Rough figures, taken from calculations and perturbed at random.

The entry for a tetragonal W₂B(001)/cubic C(100) Schottky contact (remark: this method failed a lab check: a barrier's change between two metals on one substrate) records the approximate r²SCAN+rVV10 with HSE06 band edges Schottky barrier Φ_n as about 4.41 eV.
Within approximate hybrid DFT (HSE06), the binding energy (neutral defects, positive if bound) for the Si_In–W_In pair in bixbyite indium(III) oxide comes to about 0.3 eV.
According to approximate hybrid DFT (HSE06), the binding energy (Ge_C⁰ + Mg_C⁰ ⇌ (Ge_C-Mg_C)⁰, positive if bound) for the Ge_C–Mg_C pair in cubic diamond (carbon) equals 2.54 eV.
The approximate r²SCAN (Ansatz, on a learned potential's structure, grain ang: 14, mesh ang: 32, relaxed ang: 10) prediction for the ΔE_seg per defect of a (11-24) grain boundary in Ru with C in hole 2 is -1.38 eV.
The approximate hybrid DFT (HSE06) prediction for the impurity segregation energy (interface minus bulk Si₀.₅Ge₀.₅) of O_i at the Si₀.₅Ge₀.₅/Si(001) heterointerface (1.69×10¹⁴ per cm²) (remark: the alloy is an ordered stand-in) is 0.0 eV.
For reference, the approximate r²SCAN+rVV10 with HSE06 band edges E_c(ZrSe₂) - E_c(WSe₂) for a ZrSe₂/WSe₂ heterobilayer is about -1.5 eV.
With approximate hybrid DFT (HSE06), the (+1/−1) defect level above the top of the valence band for the Ga_Ge–Oᵢ pair in diamond-cubic germanium (remark: at or just beyond a band edge in HSE06) is about 0.50 eV.
Question: For cubic C(111)/monoclinic PrNbO₄(010) (remark: 4f levels left out), what is the E_c(C) - E_c(PrNbO₄) in approximate r²SCAN+rVV10 with HSE06 band edges? Answer: about 2.89 eV.
Approximate hybrid DFT (HSE06) predicts the binding energy (neutral defects, positive if bound) for the As_N–Li_Ga pair in hexagonal gallium(III) nitride (remark: As_N–Li_Ga can rearrange into a lower defect) to be about 1.8 eV.
Our approximate DFT (r2SCAN) estimate of the impurity segregation energy (interface minus bulk Si₀.₇₅Ge₀.₂₅) for Zn substituting for Ge or Si at the Si/Si₀.₇₅Ge₀.₂₅(001) interface (0.83×10¹⁴ per cm²) (remark: the alloy is an ordered stand-in) is 0.01 eV.
For wide sample 1 of the contact of amorphous Ti₀.₅₀Si₀.₅₀ on silicon with Si replaced by As at plane 5, site 7 (4 Si neighbours), the segregation energy relative to the bulk expected from approximate HSE06 + SOC is about -0.2 eV.
Note that the approximate r²SCAN+rVV10 W_ad (unrelaxed) for single-layer HfS₂ supported on NiSi₂(111) is about 0.10 J m⁻².
Entry for a substitutional As impurity (Ge or Si site) at the Si₀.₅Ge₀.₅-on-Si(110) interface (1.19×10¹⁴ per cm²) (remark: the alloy is an ordered stand-in): approximate DFT (r2SCAN) segregation energy relative to bulk silicon = about -0.03 eV.
For trigonal Se(101̄0)/trigonal La₂O₃(0001), the approximate r²SCAN+rVV10 with HSE06 band edges E_v(Se) - E_v(La₂O₃) is about 0.98 eV.
